ML estimates for materials that may not exist (not calculations)

When ScIrTe in F-43m is calculated with ML-r2SCAN meta-GGA (remark: without LO-TO splitting), the top zone-centre optical mode is 233 cm-1. We ran ML-r2SCAN+U on BaW3O10 (barium tungsten oxide) in P21/c (remark: without LO-TO splitting) and found that its top zone-centre optical mode is 1006 cm-1. We ran ML-r2SCAN+U on Mg7Co6NiO20 (magnesium cobalt nickel oxide) in P-1 (remark: without LO-TO splitting) and found that its top zone-centre optical mode is 689 cm-1. When Cu2N6PdSe6 in P-1 is calculated with ML-r2SCAN+rVV10 (remark: without LO-TO splitting), the top zone-centre optical mode is 2074 cm-1. We ran ML-r2SCAN+rVV10 on BaSr2Mg6N6 (barium strontium magnesium nitride) in P-31m (remark: without LO-TO splitting) and found that its top zone-centre optical mode is 572 cm-1. We ran ML-r2SCAN+rVV10 on C15H14N2O2 in Pc (remark: without LO-TO splitting) and found that its top zone-centre optical mode is 3210 cm-1. When Co6I6O19Sr in C2 is calculated with ML-PBEsol+U (remark: without LO-TO splitting), the top zone-centre optical mode is 758 cm-1. When CdRb2S2SeSnTe in Cm is calculated with ML-r2SCANh (remark: without LO-TO splitting), the top zone-centre optical mode is 343 cm-1.